Estimated by a model fitted to DFT

* monoclinic HfO₂, pair made of substitutional Fe on the Hf site and substitutional Zr on the Hf site (Fe(Hf)–Zr(Hf)): ML-predicted HSE06 (remark: shallow levels aren't counted) E_CBM - E(0/+) 4.96 eV